Bi4Ti4Hf [I4/m] | ML-r²SCAN | elastic constant C44 29.5 GPa